Rough figures, taken from calculations and perturbed at random

approximate HSE06 run on beta-Ga2O3, single Cl atom replacing O directly beside the Cl_O substitutional defect finished: binding energy when E_F lies at mid-gap = -0.49 eV
approximate HSE06 run on wurtzite GaN, 1NN complex of one Be atom in an interstitial position with As occupying one N site finished: pair binding energy (As_N(0) + Be_i(+2) → As_N–Be_i(+2)) = 0.29 eV
approximate HSE06 run on zinc-blende GaAs (space group F-43m), 1NN complex of a single Ga atom replacing As with Mg on the Ga sublattice finished: association energy for Ga_As(0) + Mg_Ga(-1) → Ga_As–Mg_Ga(-1) = 0.55 eV
approximate HSE06 run on rutile SnO2, N_O-N_O complex finished: energy gain upon N_O(-1) + N_O(-1) → N_O–N_O(-2) = -0.41 eV
approximate HSE06 run on cubic GaSb, complex of Ga substituting for Sb and the Sb vacancy (remark: Ga_Sb–v_Sb(-3) can rearrange into a lower defect; the host may rearrange around Ga_Sb–v_Sb(-3); Ga_Sb–v_Sb can rearrange into a lower defect; v_Sb(-1) can rearrange into a lower defect; v_Sb can rearrange into a lower defect) finished: complex binding energy with E_F at the conduction band's bottom = 0.1 eV
approximate HSE06 run on h-BN, H_i defect with C on the B sublattice as its nearest neighbour finished: binding energy (positive if they attract) (C_B(+1) + H_i(+1) → C_B–H_i(+2)) = -0.94 eV
approximate HSE06 run on bixbyite In2O3 (space group Ia-3), F_O substitutional defect next to the V_O defect finished: binding energy (positive if they attract) (F_O(+1) + v_O(+1) → F_O–v_O(+2)) = 0.29 eV
approximate HSE06 run on zinc-blende SiGe (space group F-43m), complex of a single P atom replacing Ge and P on the Si sublattice at nearest-neighbour separation, an ordered alloy (remark: P_Ge–P_Si can rearrange into a lower defect; P_Si(+1) can rearrange into a lower defect) finished: energy lowering upon pairing, P_Ge(+1) + P_Si(+1) + e⁻ → P_Ge–P_Si(+1) = -0.1 eV
approximate HSE06 run on zinc-blende SiC, O on C's site next to P on Si's site finished: binding energy (positive if they attract) (O_C(+2) + P_Si(+1) → O_C–P_Si(+3)) = -1.55 eV
approximate HSE06 run on wurtzite AlN, interstitial H atom in the first coordination shell of the Al vacancy (remark: v_Al can rearrange into a lower defect) finished: energy released by the reaction v_Al(-2) + H_i(+1) → v_Al–H_i(-1) = 4.26 eV
approximate HSE06 run on monoclinic HfO2, Nb on Hf's site next to Sr on Hf's site (remark: the host may rearrange around Nb_Hf–Sr_Hf(+2); a lower state of Nb_Hf–Sr_Hf(+2) may be missing; the host may rearrange around Sr_Hf(+2)) finished: binding energy evaluated at the host's own trapped hole's level = 0.12 eV
approximate HSE06 run on quartz (SiO2) (space group P3221), Zr on Si's site next to a vacancy of Si (remark: Zr_Si–v_Si(-2) can rearrange into a lower defect; Zr_Si–v_Si(-2) may not be converged; Zr_Si–v_Si can rearrange into a lower defect; the host may rearrange around v_Si(-2)) finished: association energy for Zr_Si(0) + v_Si(-2) → Zr_Si–v_Si(-2) = 2.4 eV
approximate HSE06 run on monoclinic ZrO2, oxygen vacancy beside substitutional niobium on the zirconium sublattice finished: binding energy for E_F pinned at the conduction band's bottom = 0.23 eV
approximate HSE06 run on α-Al2O3 (space group R-3c), substitutional fluorine on the oxygen sublattice paired with yttrium on the aluminum site (remark: some electrons of F_O–Y_Al(-2) may be the host's own) finished: binding energy (positive if they attract) (F_O(-1) + Y_Al(0) + e⁻ → F_O–Y_Al(-2)) = 2.16 eV
approximate HSE06 run on InGaZnO4 (space group P2/m), Li_Zn-Zn_Ga complex, an ordered alloy finished: energy released by the reaction Li_Zn(+1) + Zn_Ga(0) → Li_Zn–Zn_Ga(+1) = -0.08 eV
approximate HSE06 run on diamond cubic Si, S on the Si sublattice immediately neighbouring N on the Si sublattice finished: binding energy of the complex formed via N_Si(0) + S_Si(+1) → N_Si–S_Si(+1) = 2.84 eV
approximate HSE06 run on wurtzite BeO, Be vacancy paired with the V_Be defect at nearest-neighbour distance (remark: v_Be–v_Be(-4) may not be converged; v_Be–v_Be can rearrange into a lower defect) finished: complex binding energy for total charge -4 = -2.51 eV
approximate HSE06 run on zinc-blende ZnSe, In_Zn-V_Se pair finished: binding energy (positive if they attract) (In_Zn(+1) + v_Se(0) → In_Zn–v_Se(+1)) = 0.63 eV
approximate HSE06 run on zinc-blende CdTe, 1NN complex of the As-on-Te substitution with As substituting for Te (remark: a lower state of As_Te–As_Te(+1) may be missing; the host may rearrange around As_Te(+1)) finished: pair binding energy at total charge +1 = 0.35 eV
approximate HSE06 run on diamond, Al replacing a C atom beside an Al_C substitution finished: association energy for Al_C(0) + Al_C(+1) → Al_C–Al_C(+1) = 3.36 eV